At the ML-r²SCAN+rVV10 level, a film of trigonal CaZn2P2(10-11) on orthorhombic FeP2(101) (remark: this method failed a lab check) shows an ideal work of separation of 1.29 J m-2.

At the ML-DFT-HSE06 level, MgGa2TiO6 (C2/c) shows an estimated electronic band gap of 4.73 eV.

According to ML-r²SCAN with HSE06 band edges, the Sn_Bi defect in Y3BiO7 (P-1) (remark: further charges may be stable) has an acceptor ionization energy (0/-1) of 0.88 eV.

At the ML-r²SCAN+U level, the (10-10) surface of Mg2V3O8 (P63mc) shows an ionization energy of 5.49 eV.

According to ML-r²SCAN+rVV10, Pm-3m ScPt(110) on P4mm BaTiO3(110) (remark: this method failed a lab check) has an ideal work of separation of 2.02 J m-2.

At the ML-r²SCAN with HSE06 band edges level, the Ti2Pd3/H-terminated diamond(100) interface (remark: this method failed a lab check) shows an electron injection barrier of 4.73 eV.

At the ML-r²SCAN with hybrid band edges level, a-Al0.9Y0.1O0.91N0.39 in contact with Ge (remark: a learned potential made the glass; this method failed a lab check) shows an electron injection barrier of 2.27 eV.

According to ML-r²SCAN+rVV10, the AuAgCl4 bilayer (remark: this method failed a lab check) has a W_sep of 0.233 J m-2.

At the ML-r²SCAN+rVV10 level, amorphous P23In8Ge69 (remark: a learned potential made the glass) shows a dens. of 4.98 g/cc.

According to ML-r²SCAN+rVV10, a film of tetragonal Cr5B3(001) on tetragonal SnO(001) (remark: this method failed a lab check) has an ideal work of separation of 2.20 J m-2.

According to ML-r²SCAN+rVV10, the (11-20) surface of CaHgTeS (P3m1) has an E_surf of 0.39 J m-2.

According to ML-HSE06 + SOC, the In0.6875Al0.3125P/Zn0.0625Mg0.9375S interface, (110) orientation, at the in-plane lattice constant of GaAs (remark: this method failed a lab check) has a conduction band discontinuity ΔE_c (positive if higher in Zn0.0625Mg0.9375S) of 0.29 eV.

According to ML-DFT-r2SCAN, the ScGa/AlN(000-1) interface has a specific interface energy γ_i of 1.52 J m-2.

At the ML-DFT-r2SCAN level, Sr3AlVReO9 (P3m1) shows an estimated electronic band gap of 0.04 eV.

According to ML-DFT-r2SCAN, the Mn–Ga antisite pair in Au2MnGa (P3_121) (charge: 0) has a formation energy of a close antisite pair of 0.29 eV.

According to ML-r²SCAN with HSE06 band edges, Ge vacancy in Ge2ON2 (Cmc21) (remark: further charges may be stable) has a (+1/0) charge transition level above the VBM of 1.69 eV.

At the ML-DFT-r2SCAN level, the BaNi2O2(001) surface (I4_1/amd) shows an E_surf of 0.76 J m-2.

At the ML-r²SCAN+rVV10 level, non-crystalline Hf0.59Si0.41O1.556N0.296 (remark: a learned potential made the glass) shows a formation energy of -3.05 eV per atom.

At the ML-r²SCAN+rVV10 level, Cu3InTiSe4 (P2_1/m) (remark: without LO-TO splitting) shows a maximum zone-center phonon frequency (no LO-TO splitting) of 345 cm-1.

At the ML-DFT-r2SCAN level, germanium in cobalt at 550 K shows a free energy of grain boundary segregation of -0.33 eV.

At the ML-DFT-r2SCAN level, V2AlC (P-1) shows a plasma energy ħω_p (r2SCAN) of 3.40 eV.

At the ML-DFT-r2SCAN level, Zr2Ni2AlSb (I-42d) shows a κ_L (avg., isotopically pure, 300 K, r2SCAN-BTE) of 12.5 W/(m K).

At the ML-r²SCAN with HSE06 band edges level, the Ba_i defect in Ba2SnO4 (I4/mmm) (remark: further charges may be stable) shows a (+1/0) charge transition level above the VBM of 4.32 eV.

According to ML-DFT-r2SCAN, Ba2Zn10Cu3Ag5 (Fmmm) has a shear modulus μ of 23.1 GPa.